Properties predicted by machine learning for known or invented materials (not first-principles results).

Crystal  Symmetry  Functional  Remark  Highest zone-center phonon frequency [cm⁻¹]
YGeO3  Cc, #9  ML-r²SCAN+U  without LO-TO splitting  796
Mg4Cr3WO16  P-1, #2  ML-r²SCAN+D4  without LO-TO splitting  1034
Cs4HgPbI6Cl2  P2_1/m, #11  ML-r²SCAN+rVV10  without LO-TO splitting  201
SnFe2Te3  P4_2/m, #84  ML-r²SCAN+rVV10  without LO-TO splitting  230
CaAgCoF6  P2_12_12_1, #19  ML-r²SCAN+U  without LO-TO splitting  539
GaAsO4  C2/m, #12  ML-r²SCANh  without LO-TO splitting  909
BaNiO2  Pnma  ML-r2SCAN  without LO-TO splitting  648
Zn3MnO4  P3m1, #156  ML-r²SCAN+U  without LO-TO splitting  569
BaAl2  Fd-3m, #227  ML-r2SCAN  without LO-TO splitting  257
KBi2SbO6  C2/m, #12  ML-r2SCAN  without LO-TO splitting  656
RbSmTe4  P4/nbm, #125  ML-r²SCAN+rVV10  without LO-TO splitting  181
YNi4Si  Cmmm  ML-r2SCAN  without LO-TO splitting  389